Surrogate-model predictions for real and hypothetical materials (not simulated directly):

## KErSe2 (R-3m)
ML-r²SCAN results
K0: 40.9 GPa

## Cs3Hg2F7 (#139)
ML-HSE results
estimated E_gap: 3.12 eV

## InBi2 (#12)
ML-r2SCAN+rVV10 results
remark: without LO-TO splitting
maximum zone-center phonon frequency (no LO-TO splitting): 129 1/cm

## Sr3Mg10Cd2As10 (#68), V_{Sr} defect
ML-HSE results
remark: further charges may be stable
(−1/0) defect level above the top of the valence band: 0.03 eV

## K2Na3NpPbBr12 (#162)
ML-r2SCAN+U+rVV10 results
me*: 20.8 mₑ

## Li3ScCr2F11 (Pm)
ML-r2SCAN+U results
me*: 8.1 mₑ

## amorphous P85N9B6 at 2.488 g/cm³
ML-r²SCAN results
remark: a learned potential made the glass
εs: 17.7

## a-Si-Zn-O-N (cation ratio Si:Zn = 95:5, N/(N+O) = 0.37)
an ML model of a learned potential results
mass density (ρ): 2.65 g cm⁻³